Estimated by a model fitted to DFT

We ran ML-predicted HSE06 on interstitial beryllium beside germanium substituting for gallium in wurtzite GaN (P63mc) and found that its binding energy (positive if they attract) (Ge_Ga(+1) + Be_i(+2) + 2 e⁻ → Ge_Ga–Be_i(+1)) is 0 eV. When Mg on Al's site next to interstitial C in α-Al2O3 is calculated with ML-estimated HSE06 (remark: shallow levels aren't counted), the -2/-3 charge-state transition energy above the VBM is 5.95 eV. When a nearest-neighbor pair of tin at a silicon site and an Ag_Si substitution in α-quartz SiO2 is calculated with ML-HSE06, the binding energy evaluated at the conduction band's bottom is -1.37 eV. When P in place of one Si atom paired with a Si_i interstitial in silicon is calculated with ML-estimated HSE06, the binding energy at E_F = the conduction band's bottom is 1.51 eV. When the C interstitial next to substitutional Bi on the Si site in 4H-SiC (P63mc) is calculated with ML-estimated HSE06, the association energy for Bi_Si(+1) + C_i(0) → Bi_Si–C_i(+1) is 0.1 eV. We ran ML-estimated HSE06 on one La atom in place of a host Hf atom directly beside substitutional W on the Hf site in HfO2 (Pca21) and found that its binding energy of the 0 complex is 0.4 eV. We ran estimated HSE06 on Ag on the Al site paired with a Na atom occupying an Al site in wurtzite AlN and found that its complex binding energy, Ag_Al(-1) + Na_Al(-2) → Ag_Al–Na_Al(-3) is -0.52 eV. When P at a site normally held by Zr immediately neighbouring the La-on-Zr substitution in monoclinic ZrO2 (P21/c) is calculated with ML-predicted HSE06, the energy gain upon La_Zr(+1) + P_Zr(+2) → La_Zr–P_Zr(+3) is 0.6 eV. We ran estimated HSE06 on one N atom in an interstitial position and one Cu atom in an interstitial position on neighbouring sites in zinc-blende GaAs and found that its complex binding energy, Cu_i(+1) + N_i(0) → Cu_i–N_i(+1) is 0.51 eV. We ran estimated HSE06 on the Cu_In-N_O complex in bixbyite In2O3 (Ia-3) (remark: shallow levels aren't counted) and found that its energy of the +2/+1 transition above the valence band top is 1.35 eV.